Estimates from a network trained on simulations (not first-principles results).

| Formula | Space group | System | Method | Remark | Result |
|---|---|---|---|---|---|
| F-terminated diamond(111)–CaGe interface | - | - | ML-r²SCAN | - | interfacial energy γ -5.73 J/m² |
| CuBe<sub>2</sub>GaS<sub>4</sub> | #121 | 300 K | ML-r²SCAN+rVV10 | - | phonon thermal conductivity of the isotopically pure crystal 21.2 W/(m K) |
| ML WSSe (S side down)/Sb(01-12) interface | - | - | ML-r²SCAN+rVV10 | - | unrelaxed work of adhesion 0.35 J/m² |
| c-BN(001)–YIn interface | - | - | ML-r²SCAN with HSE06 band edges | this method failed a lab check | n-type barrier height 3.37 eV |
| Sr<sub>3</sub>LaPTe<sub>2</sub>Se | #160 | - | ML-r²SCAN+rVV10 | - | shear elastic modulus 29.6 GPa |
| TlHfO(AsO<sub>4</sub>) | #14 | - | ML-HSE | - | estimated band-gap energy 4.96 eV |
| Ag<sub>2</sub>GaAlTe<sub>4</sub> | #82 | As<sub>Ga</sub> center | ML-r²SCAN+rVV10 with HSE06 band edges | further charges may be stable | trap level E<sub>t</sub> − E<sub>v</sub> (−1/0) 1.37 eV |
| Na2ZnPbSn4 | P1 | - | ML-r²SCAN+rVV10 | - | r2SCAN-BTE orientationally averaged lattice thermal conductivity at room temperature in the isotopically pure limit 0.74 W/(m K) |